Estimated by a model fitted to DFT

## monoclinic ZrO2, Li_Zr-Ta_Zr pair
surrogate HSE06 results
pair binding energy for a Fermi level at the conduction band's bottom: 0.16 eV

## LiTaO3, As_int in charge state -1, rhombohedral
ML-predicted HSE06 results
energy barrier for diffusion (excluding formation): 0.7 eV

## 3C-SiC [F-43m], Be_Si-Lu_C pair
ML-estimated HSE06 results
binding energy (positive if they attract) (Fermi level at the valence band's top): 3.51 eV

## Al2O3 [R-3c], interstitial Co atoms in charge state +2, corundum
ML-HSE06 results
rate-limiting migration barrier: 3.07 eV

## Si2N2O, +2 state of Pt_int, orthorhombic
surrogate r2SCAN results
rate-limiting migration barrier: 0.82 eV

## ZnSe [F-43m], Sn migration by the interstitial mechanism, zinc-blende, charge 0
ML-estimated HSE06 results
activation energy for migration: 0.73 eV

## monoclinic HfO2 [P21/c], Ti on Hf's site next to interstitial K
estimated HSE06 results
neutral-state association energy: 2.59 eV

## rutile (TiO2), Nb-on-Ti substitution immediately neighbouring Ge on the Ti sublattice
ML-estimated HSE06 results
reaction energy gain for Ge_Ti(0) + Nb_Ti(+1) → Ge_Ti–Nb_Ti(+1): -0.02 eV

## alpha-quartz SiO2 [P3221], Li_Si substitutional defect and a single Cd atom replacing Si side by side
ML-HSE06 results
neutral-state association energy: 3.73 eV

## β-Ga2O3, F interstitial as a nearest neighbour of the Zn-on-Ga substitution
ML-HSE06 results
pair binding energy (Zn_Ga(0) + F_i(0) → Zn_Ga–F_i(0)): 0.66 eV

## Co [P63/mmc], Ba(Co) diffusing via V(Co), hcp
ML-estimated r2SCAN results
migration barrier: 1.71 eV

## wurtzite AlN, substitutional Mn on the Al sublattice beside Cl at a N site
ML-predicted HSE06 results
binding energy (positive if they attract) (Cl_N(+1) + Mn_Al(-1) → Cl_N–Mn_Al(0)): 1.49 eV

## InGaZnO4 [P2/m], complex of substitutional lithium on the zinc sublattice and a Re_Ga substitution, an ordered alloy
surrogate HSE06 results
binding energy (positive if they attract) (between neutral defects): 2.79 eV

## wurtzite ZnO, nearest-neighbour configuration of Ti at a site normally held by Zn and the H interstitial
ML-HSE06 results
binding energy of the +1 complex: -0.34 eV

## Hf0.5Zr0.5O2 in hafnia's polar orthorhombic form, with Hf and Zr in alternate (001) planes, La on Hf's site next to Zr on Hf's site
ML-HSE06 results
remark: shallow levels aren't counted
transition level above valence band (+2/+1): 0.46 eV

## rock-salt MgO, Mn(i) in the +3 charge state
ML-predicted r2SCAN results
migration energy: 0.96 eV

## Pt [Fm-3m], He in interstitial configuration, fcc
ML-predicted r2SCAN results
diffusion barrier: 0.65 eV

## Sc2O3 [Ia-3], B interstitial in the -1 charge state, bixbyite
ML-estimated HSE06 results
migration barrier: 2.18 eV

## wurtzite GaN, Y on the Ga sublattice with As on the N sublattice as its nearest neighbour
ML-HSE06 results
remark: shallow levels aren't counted
+4/+2 level relative to the VBM: 0.02 eV

## h-BN, complex of Re substituting for B and one Na atom in an interstitial position at nearest-neighbour separation
ML-HSE06 results
remark: shallow levels aren't counted
+1/0 transition level relative to the CBM (downward): 2.18 eV

## zinc-blende CdTe [F-43m], P on the Te sublattice in the first coordination shell of O substituting for Te
surrogate HSE06 results
binding energy of the complex formed via O_Te(0) + P_Te(+1) → O_Te–P_Te(+1): 0.25 eV

## hafnon, HfSiO4, F_O-N_i pair
ML-HSE06 results
neutral binding energy: 4.47 eV

## zinc-blende ZnS, interstitial O in the first coordination shell of the Ti_Zn substitutional defect
estimated HSE06 results
energy lowering upon pairing, Ti_Zn(+1) + O_i(-2) → Ti_Zn–O_i(-1): 1.36 eV

## rutile SnO2 [P42/mnm], Ta on Sn's site next to interstitial vanadium (V, which isn't a vacancy)
ML-estimated HSE06 results
remark: shallow levels aren't counted
charge-state transition level (3+/2+) referenced to the VBM: 1.98 eV

## rhombohedral LaAlO3, Mg on Al's site next to S on O's site
surrogate HSE06 results
remark: shallow levels aren't counted
position of the +7/+5 level above the VBM: 0.1 eV

## hexagonal La2O3, complex of Be substituting for La and Si replacing a La atom
ML-predicted HSE06 results
binding energy (attraction positive) for Be_La(+2) + Si_La(+1) → Be_La–Si_La(+3): 0.61 eV

## diamond cubic Si [Fd-3m], interstitial Cu as a nearest neighbour of a single K interstitial
surrogate HSE06 results
remark: shallow levels aren't counted
transition level above valence band (+1/0): 1 eV

## bulk 2H-WSe2, Mg on the W sublattice in the first coordination shell of one Ta atom in place of a host W atom
ML-estimated HSE06 results
binding energy evaluated at the conduction band's bottom: -1.31 eV

## litharge-type SnO, P at a site normally held by Sn and one Cl atom in place of a host O atom side by side
ML-estimated HSE06 results
remark: shallow levels aren't counted
+2/0 ionization level above the VBM: 0.15 eV

## zinc-blende GaSb, Be atom occupying a Ga site paired with P on the Sb site
surrogate HSE06 results
binding energy (positive if they attract) (between neutral defects): -0.04 eV

## garnet Y3Al5O12, Ge interstitial [+4]
ML-predicted r2SCAN results
migration energy: 1.4 eV

## GaAs [F-43m], S(As) diffusing via V(As) with charge 0, zinc-blende
estimated HSE06 results
energy barrier for diffusion (excluding formation): 2.58 eV